1. glassy AlSiOxNy (Al:Si = 90:10, O:N = 57:43): ML-r²SCAN+rVV10 (remark: a learned potential made the glass) Young's modulus (Y) 195 GPa
2. glassy Al0.96Zn0.04O1.48: ML-r²SCAN+rVV10 (remark: a learned potential made the glass) Young's modulus (Y) 161 GPa
3. glassy Si0.57Al0.36Mg0.07O1.75: ML-r²SCAN+rVV10 (remark: a learned potential made the glass) Young's modulus (Y) 85 GPa
4. glassy Si0.63Sr0.23Hf0.14O1.77: ML-r²SCAN+rVV10 (remark: a learned potential made the glass) Young's modulus (Y) 70 GPa
5. glassy Si0.48Al0.42B0.1O1.74: ML-r²SCAN+rVV10 (remark: a learned potential made the glass) Young's modulus (Y) 79 GPa
6. glassy TeTiAlHfOxNy (Te:Ti:Al:Hf = 70:15:8:7, O:N = 24:76): ML-r²SCAN+rVV10 (remark: a learned potential made the glass) Young's modulus (Y) 56 GPa
7. amorphous Zr45Ni30B19Ta6: ML-r2SCAN meta-GGA (remark: a learned potential made the glass; the modulus is about 15% above a fully relaxed glass's) Young's modulus (Y) 109 GPa
8. melt-quenched amorphous B17Co42Fe29Hf12: ML-r2SCAN meta-GGA (remark: a learned potential made the glass; the modulus is about 15% above a fully relaxed glass's) Young's modulus (Y) 162 GPa
9. melt-quenched amorphous Ca3Ir45Ni52: ML-r2SCAN meta-GGA (remark: a learned potential made the glass; the modulus is about 15% above a fully relaxed glass's) Young's modulus (Y) 148 GPa
10. amorphous Al86P14: ML-r2SCAN meta-GGA (remark: a learned potential made the glass; the modulus is about 15% above a fully relaxed glass's) Young's modulus (Y) 85 GPa
11. amorphous Si89Ca11 oxynitride with 81% N: ML-r²SCAN+rVV10 (remark: a learned potential made the glass) Young's modulus (Y) 197 GPa
12. amorphous Mo97Ba3 oxynitride with 73% N: ML-r²SCAN+rVV10 (remark: a learned potential made the glass) Young's modulus (Y) 132 GPa
13. amorphous Hf89Lu8Si3 oxide: ML-r²SCAN+rVV10 (remark: a learned potential made the glass) Young's modulus (Y) 146 GPa
14. glassy As32Se25Si43: ML-r²SCAN+rVV10 (remark: a learned potential made the glass) Young's modulus (Y) 40.4 GPa
15. melt-quenched amorphous Al44Cu21Sn35 (ρ = 2.443 g/cm³): ML-r²SCAN+rVV10 (remark: a learned potential made the glass) Young's modulus (Y) 83 GPa
16. glassy Ga0.55Ge0.45O1.725: ML-r²SCAN+rVV10 (remark: a learned potential made the glass) Young's modulus (Y) 85 GPa